Machine-learning estimates, not calculations

4H-carborundum, Mn–Al defect pair (Mn_i–Al_Si) / surrogate HSE06 hybrid DFT (remark: shallow levels aren't counted) / trap level Et − Ev (+/0) 1.68 eV
corundum (aluminum(III) oxide), Sn–Br defect pair (Sn_Al–Br_O) / ML-HSE06 hybrid DFT / association energy ((Br_O–Sn_Al)•• from Br_O• + Sn_Al•, positive if bound) -0.39 eV